Learned estimates of DFT results (not calculations)

When monoclinic Y₃Sc₇Si₄ [C2/m, #12] is calculated with ML-r²SCAN, the lightness in the CIE L*a*b* color space is 74.3.
When MnFeV(PO4)2F2 [P-1] is calculated with ML-r2SCAN+U, the total magnetic moment per atom is 0.001 μB per atom.
When Zn4As [I4/mmm] is calculated with ML-r²SCAN, the interband imaginary permittivity ε″ at 3 eV is 16.1.
We ran ML-r2SCAN+rVV10 on Pnma PtSi(100)/Pm3̄m UO₃(100), fit 3 and found that its interface dipole potential step ΔV is -0.33 eV.
When Ti4Co2MoPt2 [P-3m1] is calculated with ML-r²SCAN, the density ρ is 10.1 g/cm³.
We ran ML-r2SCAN+rVV10 shifted to the HSE06 gap on orthorhombic CdSr₂MgCl₈ [Pmmm, #47] and found that its linear absorption coefficient (direct transitions, 589 nm) is 0.0 per μm.
We ran ML-r²SCAN on La3ZrGe2Rh2 [P63/mmc] and found that its interband imaginary permittivity ε″ at 0.5 eV is 47.
We ran ML-r2SCAN+rVV10 with HSE06 band edges on P6₃mc MgTe(112̄0) grown on Immm Na₂PtO₂(001), fit 2 and found that its band offset CBM(MgTe) − CBM(Na₂PtO₂) is -0.51 eV.
We ran ML-r²SCAN on orthorhombic KTa₂S₄ [Pmmn, #59] and found that its interband imaginary permittivity ε″ at 3 eV is 5.59.
When tetragonal Ca₂InGa₃Mn₄ [P4̄m2, #115] is calculated with ML-r²SCAN, the T_lum (film thickness 10 nm) is 27.2 %.
When rhombohedral Mg₅Zn₆B₃As₃S₁₁ [R3m, #160] (300 K) is calculated with ML-r²SCAN, the 50% quantile of the κ_L-weighted phonon frequency distribution is 52.9 cm^-1.
We ran ML-r2SCAN shifted to the HSE06 gap on triclinic Ba₇Te₃O₁₅ [P1, #1] and found that its direct absorption onset at α = 10 μm⁻¹ is 4.36 eV.
We ran ML-r²SCAN on tetragonal Mg₃Ni₄In [P4/mmm, #123] and found that its interband imaginary permittivity ε″ at 5 eV is 6.30.
When monoclinic Pd₈Cu₂Ge [C2/m, #12] is calculated with ML-r²SCAN, the reflectance at 650 nm is 65.8 %.
When AcGaF6 [R-3m] is calculated with ML-r²SCAN, the m_e*[001] is 0.51 m_e.
We ran ML-r²SCAN on hexagonal YMn₃Ga₂ [P6/mmm, #191] and found that its cell volume per atom is 17.3 Å³/atom.